Surrogate-model predictions

C on Hf's site next to Nb on Hf's site in HfO2 (Pca21) was studied in estimated hybrid DFT (HSE06), where its complex binding energy (> 0 is attractive) for C_Hf′′′′ + Nb_Hf′′′ -> (C_Hf–Nb_Hf)′′′′′′′ equals -0.17 eV.